| Formula | Symmetry | Case | Theory | Remark | Result |
|---|---|---|---|---|---|
| In₂Ag₄Bi₂S₅O₃ | Cmm2 | - | ML-HSE06 | - | estimated bandgap 1.52 eV |
| interface of In₀.₀₆₂₅Al₀.₅₆₂₅Ga₀.₃₇₅As with GaP grown on GaP(001) | - | - | ML-HSE06 + SOC | this method failed a lab check | E_c(GaP) - E_c(In₀.₀₆₂₅Al₀.₅₆₂₅Ga₀.₃₇₅As) 0.29 eV |
| amorphous Ge20As16Si27Te29Sb8 | - | - | an ML model of a learned potential | - | mass density 4.70 g/cm³ |
| ZnSe/Si0.3125Ge0.6875 on Si0.78125Ge0.21875(001) | - | - | ML-HSE06 + SOC | this method failed a lab check | E_c(Si₀.₃₁₂₅Ge₀.₆₈₇₅) - E_c(ZnSe) -0.02 eV |
| NaTi₂O₃ | P-3m1 | V_O (q = 0) defect, O-rich | ML-r2SCAN | - | defect formation enthalpy ΔH_f 6.01 eV |
| Co₇Al₈ | P4/mmm | - | ML-PBEsol | - | estimated bandgap 0.00 eV |
| Bi in Mo at 600 K | - | - | ML-r2SCAN | - | intergranular segregation free energy -1.64 eV |
| Ni4CuGa3 | Im-3m | - | ML-r2SCAN | - | formation enthalpy -0.31 eV per atom |